Surrogate-model predictions:

Calculations on Er2Pt/AlSb(001) with ML-r²SCAN yield an interface energy of -0.18 J/m².
With ML-r²SCAN, we obtain for HfGa2/AlN(0001) an interface energy of 2.04 J/m².
Calculations on Ho/3C-SiC(110) with ML-r²SCAN yield an interface energy of 0.80 J/m².
Calculations on Mo8P5/InAlAs2(001) with ML-r²SCAN yield an interface energy of 1.18 J/m².
Calculations on CaGe2 on CdZnTe2(110) with ML-r²SCAN yield an interface energy of -0.60 J/m².
With ML-r²SCAN, we obtain for VIr3/GaSb(110) an interface energy of 0.98 J/m².
With ML-r²SCAN, we obtain for RhAs on α-Ga2O3(0001) an interface energy of 1.53 J/m².
With ML-r²SCAN, we obtain for α-FeSi2/In2AsP(110) an interface energy of 1.75 J/m².
Calculations on YIr2/GaN(10-10) with ML-r²SCAN yield an interface energy of 1.17 J/m².
With ML-r²SCAN, we obtain for AuCu3/AlSb(001) an interface energy of 0.61 J/m².
Calculations on Yb on ZnTe(110) with ML-r²SCAN yield an interface energy of -3.31 J/m².
With ML-r²SCAN, we obtain for Y3Si5 on c-BN(001) an interface energy of 3.04 J/m².
With ML-r²SCAN, we obtain for VNi2Ga on GaAs(110) an interface energy of 0.82 J/m².
Calculations on HfC/CdS(0001) with ML-r²SCAN yield an interface energy of -0.43 J/m².
Calculations on Pt2Sn3/Ga2AsP(001) with ML-r²SCAN yield an interface energy of 0.85 J/m².
With ML-r²SCAN, we obtain for Er3Si5/GaSb(001) an interface energy of 0.33 J/m².